Machine-learning estimates, not calculations

When CuPd (110) on a SrF2 (110) substrate is calculated with surrogate r2SCAN+rVV10 (remark: this method failed a lab check: a work of adhesion's change between two substrates), the work of separation is 0.56 J/m².
When RbI (110) on a TlCl (110) substrate is calculated with surrogate r2SCAN+rVV10, the work of separation is 0.27 J/m².
When Pmmn Cu3Ge(001) on Fm-3m Co2MnGe(111) is calculated with surrogate r2SCAN+rVV10, the work of separation is 3.53 J/m².
We ran surrogate r2SCAN+rVV10 on VN (100) on a PtF4 (010) substrate (remark: this method failed a lab check: work of separation) and found that its work of separation is 2.94 J/m².
When Sb2S3 (101) on a SiGe (110) substrate is calculated with surrogate r2SCAN+rVV10, the work of separation is 1.08 J/m².
We ran surrogate r2SCAN+rVV10 on Pb (111) on a rutile-structured GeO2 (100) substrate (remark: this method failed a lab check: a work of adhesion's change between two substrates) and found that its work of separation is 0.47 J/m².
We ran surrogate r2SCAN+rVV10 on Mo (110) on a MoSi2 (110) substrate (remark: this method has passed no lab check, and failed one on pairs that react) and found that its work of separation is 4.73 J/m².
We ran surrogate r2SCAN+rVV10 on Nb5Te4 (110) on a Cu (110) substrate and found that its work of separation is 1.55 J/m².